Surrogate-model predictions

| compound | method | remark | result |
|---|---|---|---|
| film of IrSi(101) (Pnma) on Ni2Ge(100) (Pnma) | ML-r2SCAN+rVV10 | - | interface separation energy 2.93 J m-2 |
| film of Rb2HgO2(101) (I4/mmm) on MgI2(01-11) (P-3m1) | ML-r2SCAN+rVV10 | - | interface separation energy 0.97 J m-2 |
| film of WSi2(101) (I4/mmm) on BaAg2(112) (Imma) | ML-r2SCAN+rVV10 | - | interface separation energy 2.09 J m-2 |
| CuAu(101) on SnO2-ended BaSnO3(001) (cubic perovskite structure) | ML-r2SCAN+rVV10 | this method failed a lab check: a work of adhesion's change between two substrates | work of interfacial separation per unit area 1.42 J m-2 |
| film of CaH2(100) (Pnma) on Ag3PS4(100) (Pmn21) | ML-r2SCAN+rVV10 | - | interface separation energy 0.96 J m-2 |
| R-3c InF3(10-14) on I-4 Cu2ZnSnS4(001) | ML-r2SCAN+rVV10 | - | interface separation energy 0.99 J m-2 |
| film of Pd(110) (Fm-3m) on VB2(10-12) (P6/mmm) | ML-r2SCAN+rVV10 | - | interface separation energy 4.42 J m-2 |
| film of SrNb4O6(001) (P4/mmm) on CaPtF6(11-20) (R-3) | ML-r2SCAN+rVV10 | this method failed a lab check: work of separation | interface separation energy 3.28 J m-2 |
| film of PdCoO2(0001) (R-3m) on SrH2(001) (Pnma) | ML-r2SCAN+rVV10 | this method failed a lab check: work of separation | interface separation energy 2.77 J m-2 |
| film of TiIr3(111) (Pm-3m) on Fe4N(111) (Pm-3m) | ML-r2SCAN+rVV10 | - | interface separation energy 5.62 J m-2 |
| film of Ti2AlN(0001) (P63/mmc) on NiAs(10-10) (P63/mmc) | ML-r2SCAN+rVV10 | - | interface separation energy 3.72 J m-2 |
| film of Po(100) (Pm-3m) on Bi2O2Se(112) (I4/mmm) | ML-r2SCAN+rVV10 | this method failed a lab check: work of separation | interface separation energy 0.54 J m-2 |